## triclinic Mg2Ti3Cu47Si6Pd (P1)
ML-r2SCAN meta-GGA results
ΔE_f: -0.09 eV per atom

## tetragonal K2HgO2 (I4/mmm)
ML-r2SCAN and r2SCAN+rVV10 results
electronic part of the relative permittivity (ε_el): 3.03

## V2AlC (0001) (P63/mmc) on InSbS3 (001) (Pnma)
ML-r2SCAN+rVV10 results
remark: this method failed a lab check
work of separation W_sep: 3.11 J/m2

## Y2O3–Al2O3–HfO2–SiO2 glass (26.5 mol% Y2O3, 20.6 mol% Al2O3, 27.9 mol% HfO2, 25 mol% SiO2)
ML-r2SCAN+rVV10 results
remark: a learned potential made the glass
E_form: -3.52 eV per atom

## C18H12 (P21/c), interstitial As
an ML model of the study of a defect (r2SCAN, against HSE06's band edges) results
remark: further charges may be stable
ΔE_f of the defect at midgap under optimal growth conditions for its formation: 3.93 eV

## NiAl (110)/YAlO3 (001) interface
ML-r2SCAN+rVV10 results
remark: this method failed a lab check
work of separation W_sep: 1.48 J/m2

## Li2VBr4 (Cmmm)
ML-r2SCAN+U+rVV10 results
effective mass of electrons: 2.57 m_e

## rhombohedral Pr2Co14Y3(0001) surface (R-3m)
ML-r2SCAN meta-GGA results
specific surface energy: 1.36 J/m2